Estimates for ideal, clean interfaces

[surrogate r2SCAN+rVV10] P41212 Ti5Si4(001) on Fm-3m Ni(111): ideal work of separation (W_sep) = 3.91 J/m2
[surrogate r2SCAN+rVV10] cubic HfN(100) on top of cubic CoSi2(110): ideal work of separation (W_sep) = 2.76 J/m2